formula & symmetry & system & functional & remark & (-1/0) level relative to the valence band maximum [eV] \\
\hline
AlSi$_8$As & R3m & Ru at the Al position (RuAl) & ML-r2SCAN with HSE06 band edges & further charges may be stable & 0.95 \\